Throughout this document, values are a machine-learned model's estimates of what the named functional would produce, not calculations or measurements. Some random noise has been added.

ML-predicted HSE06 predicts the defect-defect binding energy for a pair of adjacent defects in HfO2 (Pca21) comprising a single O vacancy and the Na_Hf substitutional defect (remark: all defects neutral) to be 7.1 eV.
Turning to the RhIn/Si(001) heterointerface hosting an interstitial Zn atom (remark: an idealized interface), the ML-predicted r2SCAN interfacial segregation energy amounts to -2.3 eV.
For one Cu atom in place of a host B atom and Y on the B sublattice in adjacent positions in the BN (P63/mmc) lattice (remark: all defects neutral), we find the ML-predicted HSE06 defect-pair binding energy to be about 1.7 eV.
When a film of Pb(111) on Si-ended RuSi(111) (caesium chloride structure) with an amount of S equivalent to 0.67 ML at the interface (remark: not checked against measurements) is treated with ML-predicted r2SCAN, the film-substrate work of separation (including relaxation, with the impurity remaining on the surface where it is more stable) is 0.5 J/m².
Q: What is the ML-predicted r2SCAN relaxed separation energy per unit area for the Ni(111)/baddeleyite-type HfO2(001) boundary decorated with 10.1 atoms of B per square nanometre (remark: not checked against measurements)? A: about 2.1 J/m2.
Property: best-site segregation energy (interface minus semiconductor interior); system: a single Al atom replacing Si at the junction of amorphous SnO2 and Si(001) (remark: an idealized interface; a learned potential made the glass); ML-predicted r2SCAN value: -1.2 eV.
Next is Sn(100)/Nb-ended 211 MAX-type Nb2AlC(0001) with 9.0e14 atoms/cm² of C between film and substrate (remark: this method has passed no lab check, and failed one on pairs that react), where ML-predicted r2SCAN+rVV10 puts the work of separation (relaxed, with the impurity staying on whichever surface gives the lower energy) at 2.1 J/m2.
Note that the ML-predicted r2SCAN bulk-to-interface segregation energy for vanadium at an interstitial site sitting between the amorphous Ho0.7Si0.3O1.41N0.16 film and the Ge(001) surface (remark: an idealized interface; a learned potential made the glass) is -7.1 eV.
Here the work of separation (relaxed, with the impurity staying on whichever surface gives the lower energy) for the TiN(001)/Mo2C(111) (ζ-Fe2N structure) interface with 12.2 atoms of B per square nanometre (remark: not checked against measurements) is given by ML-predicted r2SCAN as 1.1 J/m².
For Ta(110) bonded to rock salt-type MgO(110) with Al at a coverage of 1 ML in between (remark: this method failed a lab check: a work of adhesion's change between two substrates), the work of adhesion (energy per area to part the interface into relaxed surfaces, leaving the impurity where the energy is lower) expected from ML-predicted r2SCAN+rVV10 is about 2.1 J/m².
